Estimates for ideal, clean interfaces

Formula, Theory, Remark, Work of separation W_sep [J/m2]
I4/mcm Mo5Ge3(101) on P4/mbm Hf3Ge2(110), estimated r²SCAN+rVV10, -, 4.21
GaP(100) on top of K3OI(100), estimated r²SCAN+rVV10, -, 1.96
RbHoS2(10-11) on top of Mg2Si(111), estimated r²SCAN+rVV10, -, 0.51
P-3m1 Ta2C(01-11) on P63mc InN(11-20), estimated r²SCAN+rVV10, this method failed a lab check: work of separation, 3.03